- amorphous SiZnO3 on GaN: ML-r2SCAN with hybrid band edges (remark: a learned potential made the glass; this method failed a lab check) CBO (SiZnO3 relative to GaN) 1.89 eV
- Au8 Ba15 Ir4 Sr5 [#166]: ML-DFT-r2SCAN intraband plasma frequency 1.66 eV
- C2 Mo1 [#191], C/Mo site exchange, charge: 0: ML-DFT-r2SCAN energy cost of swapping two nearby atoms 8.53 eV
- K2 Rb5 Sc3 Te10 [#140]: ML-DFT-HSE06 estimated E_g 1.30 eV